Estimated by a model fitted to DFT

Within estimated r2SCAN+rVV10, trigonal La2O3 (0001) on top of rhombohedral RbDyS2 (0001) is found to have an interface separation energy of 0.2 J m⁻². Within estimated r2SCAN+rVV10, hexagonal Dy (10-11) on top of cubic GaN (110) (remark: this method failed a lab check: work of separation) is found to have an interface separation energy of 3 J m⁻². Within estimated r2SCAN+rVV10, orthorhombic ZnSiN2 (010) on top of tetragonal HfO2 (100) is found to have an interface separation energy of 2 J m⁻². Within estimated r2SCAN+rVV10, OsO2 (101) covered by Fe (110) (remark: this method has passed no lab check, and failed one on pairs that react) is found to have a work of interfacial separation per unit area of 3.9 J m⁻². Within estimated r2SCAN+rVV10, cubic SrTiO3 (100) on top of cubic GeTe (100) is found to have an interface separation energy of 0.6 J m⁻². cubic RhSi (100) on top of hexagonal Be (0001) was studied in estimated r2SCAN+rVV10, where its interface separation energy equals 2.6 J m⁻². hexagonal Pt2Si3 (10-10) on top of cubic NiAl (110) was studied in estimated r2SCAN+rVV10, where its interface separation energy equals 2.6 J m⁻². Within estimated r2SCAN+rVV10, P4/nmm ThOTe(001) on C2/m Al2O3(100) is found to have an interface separation energy of 0.3 J m⁻². Within estimated r2SCAN+rVV10, Pm-3m FeRh(110) on I4/mcm Ta5Si3(110) is found to have an interface separation energy of 4.2 J m⁻². Within estimated r2SCAN+rVV10, hexagonal WC (11-20) on top of orthorhombic ScGe2 (010) is found to have an interface separation energy of 3.2 J m⁻². fcc Th (110) on top of TaN (11-20) [P-6m2] was studied in estimated r2SCAN+rVV10, where its interface separation energy equals 4.1 J m⁻². Within estimated r2SCAN+rVV10, P6222 TaGe2(0001) on I4/mmm Ba2ZrO4(001) (remark: this method failed a lab check: work of separation) is found to have an interface separation energy of 1.3 J m⁻². Within estimated r2SCAN+rVV10, P63/mmc Zr(10-11) on P63/mmc Cr2AlC(10-10) is found to have an interface separation energy of 3.4 J m⁻². L12 HfIr3 (111) on top of cubic Si (110) was studied in estimated r2SCAN+rVV10 (remark: this method failed a lab check: work of separation), where its interface separation energy equals 4.3 J m⁻². Within estimated r2SCAN+rVV10, L12 ScRh3 (111) on top of 1T-PtTe2 (0001) is found to have an interface separation energy of 2 J m⁻². Within estimated r2SCAN+rVV10, monoclinic CoGe (001) on top of cubic AlP (110) (remark: this method failed a lab check: work of separation) is found to have an interface separation energy of 2.1 J m⁻². Within estimated r2SCAN+rVV10, CrB-type TaB (001) on top of orthorhombic Na2PtO2 (001) (remark: this method failed a lab check: work of separation) is found to have an interface separation energy of 1.8 J m⁻². orthorhombic CrB (111) on top of delafossite PtCoO2 (01-12) was studied in estimated r2SCAN+rVV10, where its interface separation energy equals 2.9 J m⁻². Within estimated r2SCAN+rVV10, tetragonal Ti2N (110) on top of hcp Lu (10-11) is found to have an interface separation energy of 3.5 J m⁻². ScB2 (10−11) covered by Sn (100) was studied in estimated r2SCAN+rVV10 (remark: this method has passed no lab check, and failed one on pairs that react), where its work of interfacial separation per unit area equals 1.9 J m⁻². rhombohedral Fe2O3 (0001) on top of rhombohedral Bi2Te3 (0001) was studied in estimated r2SCAN+rVV10, where its interface separation energy equals 0.4 J m⁻². Within estimated r2SCAN+rVV10, monoclinic V2O5 (001) on top of 4H SiC (0001)A is found to have an interface separation energy of 2.2 J m⁻². C15 ZrW2 (110) on top of rock-salt LiI (110) was studied in estimated r2SCAN+rVV10 (remark: this method failed a lab check: work of separation), where its interface separation energy equals 1 J m⁻². tetragonal Zr2Si (101) on top of hexagonal Zn (10-10) was studied in estimated r2SCAN+rVV10, where its interface separation energy equals 2.9 J m⁻². Within estimated r2SCAN+rVV10, CsCl-type LiTl (111) on top of cubic RbH (100) (remark: this method failed a lab check: work of separation) is found to have an interface separation energy of 0.6 J m⁻². P-43m Cu3VS4(110) on Fd-3m La2Zr2O7(110) was studied in estimated r2SCAN+rVV10, where its interface separation energy equals 0.8 J m⁻². cubic NbO (100) on top of C15 PrMg2 (110) was studied in estimated r2SCAN+rVV10, where its interface separation energy equals 2.5 J m⁻². Within estimated r2SCAN+rVV10, tetragonal TiAl (101) on top of cubic CaSe (100) (remark: this method failed a lab check: work of separation) is found to have an interface separation energy of 0.9 J m⁻². Within estimated r2SCAN+rVV10, hexagonal Co (10-11) on top of orthorhombic BaMgF4 (010) (remark: this method failed a lab check: work of separation) is found to have an interface separation energy of 0.5 J m⁻². Within estimated r2SCAN+rVV10, cubic BaMoO3 (100) on top of body-centered tetragonal In (101) is found to have an interface separation energy of 1.1 J m⁻². Fm-3m TaN(100) on P63/mmc Ho(0001) was studied in estimated r2SCAN+rVV10, where its interface separation energy equals 2.9 J m⁻². rhombohedral Ca2PI (10-14) on top of chalcopyrite ZnSnSb2 (110) was studied in estimated r2SCAN+rVV10, where its interface separation energy equals 0.6 J m⁻².